# Estimates from a network trained on simulations for materials that may not exist (not first-principles results)

Formula & Method & Schottky barrier height for electrons [eV] \\
\hline
LiCl(001) with a Sn(100) overlayer & ML-r²SCAN+rVV10 with HSE06 band edges & 4.0 \\